formula  symmetry  theory  estimated band gap [eV]
Ca3NbO5  P-1  ML-G0W0@HSE06 with spin-orbit coupling  2.24
BaAc2ZnO5  I4/mcm  ML-HSE  4.70
Ge25Bi6S22O15  Pmn2_1  ML-HSE  1.52
SiTcTe2O2  R32  ML-HSE  0.95
Sn2OBr3  Imma  ML-HSE  0.79
CsKCaBr4  I4mm  ML-HSE  5.47
Y4In2O9  P-3c1  ML-HSE  4.98
Nb3V6ReWC4  Pmmn  ML-HSE  0.00